# ML estimates for materials that may not exist

non-crystalline sodium tantalum oxynitride (Ta/(Na+Ta) = 0.06, N/(N+O) = 0.48) by ML-r2SCAN with HSE06's shift (remark: a learned potential made the glass; this method failed a lab check) -> predicted Tauc gap energy ET 2.33 eV